# Machine-learning estimates for possibly hypothetical materials (not calculations)

Q: What does ML-r2SCAN on a learned potential's paths give for nickel vacancy hopping in Ni₃N (nickel nitride) in Pm3̄m (ion charge: 1, path: the easiest)?
A: The migration barrier is 1.04 eV.

Task: estimate the ML-DFT-r2SCAN result for a (0001)-oriented surface of Mg-Fe-Nb compound Mg₂FeNb₂ in R3m.
Answer: WF 3.65 eV

Q: What does ML-r2SCAN+rVV10 give for S₄Br₂O₁₅ in P1̄ (remark: without LO-TO splitting)?
A: The highest optical phonon frequency at Γ is 1430 cm^-1.

Q: What does ML-r2SCAN+rVV10 give for cubic Cs₂TeCl₆(110) on ferroelectric orthorhombic HfO₂(100) (remark: this method failed a lab check)?
A: The work of interfacial separation is 0.43 J m-2.

Q: What does ML-DFT-r2SCAN give for 3C-SiC(100) contacted by Er?
A: The interface energy is 0.81 J m-2.

Q: What does ML-r2SCAN on a learned potential's paths give for Ba migration by the vacancy mechanism in BaLaMgWO5N in P1 (charge: 2, path: the easiest)?
A: The migration barrier is 3.31 eV.

Q: What does ML-r2SCAN+rVV10 give for amorphous Zr₁₉Te₄₈Se₃₃ (at.%) (remark: a learned potential made the glass)?
A: The density is 5.23 g/cc.

Q: What does ML-r2SCAN+rVV10 give for C₁₀H₂₀CuBr₂O₄ in P1?
A: The predicted E_gap is 1.34 eV.

Q: What does ML-r2SCAN+rVV10 with HSE06 band edges give for Fm-3m Pd(100) on R-3m AgScO2(01-12) (remark: this method failed a lab check)?
A: The electron barrier height is 1.78 eV.

Q: What does an ML model of the study of adsorption in HSE06+D4 (starting from r2SCAN's structures) give for the (010) surface of K2InGaS4 in C2/c?
A: The E_ads(H) from HSE06+D4 is 0.91 eV.

Task: estimate the ML-r2SCAN with hybrid band edges result for Si₀.₅Y₀.₅O₁.₅N₀.₁₇/1L-WS₂ (remark: a learned potential made the glass; this method failed a lab check).
Answer: conduction band discontinuity (Si₀.₅Y₀.₅O₁.₅N₀.₁₇ relative to WS₂) 2.58 eV

Task: estimate the ML-r2SCAN+rVV10 with HSE06 band edges result for the 1L-MoTe₂/Nb(110) interface (remark: this method failed a lab check).
Answer: electron barrier height 0.62 eV

Q: What does ML-DFT-r2SCAN give for scandium in platinum at 600 K?
A: The ΔG_seg (bulk → GB) is -0.15 eV.

Q: What does ML-r2SCAN+rVV10 give for amorphous GeO₂–Al₂O₃–B₂O₃ (66.7 mol% GeO₂, 22 mol% Al₂O₃, 11.3 mol% B₂O₃) (remark: a learned potential made the glass)?
A: The density is 3.41 g/cc.

Q: What does ML-r2SCAN, averaged at 300 K, over all directions give for CuZn₂AlS₄ (copper zinc aluminum sulfide) in Pmn2₁?
A: The average hole effective mass is 1.59 mₑ.

Task: estimate the ML-DFT-r2SCAN result for Pd₂BaSb (palladium barium antimonide) in Fm3̄m.
Answer: G-modulus 15.1 GPa

Task: estimate the ML-r2SCAN, quasi-harmonic to first order result for ZnTi₄N₅ (zinc titanium nitride) in I4/m.
Answer: r²SCAN orientation-averaged coefficient of linear thermal expansion at 300 K 8.7 10⁻⁶/K

Q: What does ML-DFT-r2SCAN give for Ga and Te on each other's sites in Ga₂Te₃ (gallium telluride) in I4cm (charge: 0)?
A: The formation energy of a pair of neighbouring anti-site defects is 3.37 eV.

Q: What does ML-r2SCAN+rVV10 give for bilayer BaSnF4 (remark: this method failed a lab check)?
A: The interlayer separation energy is 0.322 J m-2.

Q: What does ML-r2SCAN+rVV10 give for K3SbO in Cm?
A: The predicted E_gap is 1.32 eV.

Task: estimate the ML-DFT-r2SCAN result for a (101)-oriented surface of Ti-Cu-Zn compound Ti₃Cu₄Zn in P4/mmm.
Answer: surface energy γ 2.02 J m-2

Q: What does ML-r2SCAN with HSE06 band edges give for Sc on Si's site in MgCdSi2P4 in I-4 (in the growth that favours it most) (remark: further charges may be stable)?
A: The ΔHf (EF = E_VBM + Eg/2) is 1.86 eV.

Task: estimate the ML-r2SCAN+rVV10 result for YScBr₆ (yttrium scandium bromide) in C2.
Answer: hole mass 1.54 mₑ

Q: What does ML-DFT-r2SCAN give for a (011̄)-oriented surface of tavorite LiMn(PO₄)(OH)?
A: The ionization potential (IP) is 6.08 eV.